Calculated results with some random noise added

With approximate HSE06, we obtain for the tin–carbon complex (Sn$_\text{Hf}$–C$_\text{O}$) in monoclinic HfO$_2$ a transition level above valence band (+4/+2) of 2.3 eV.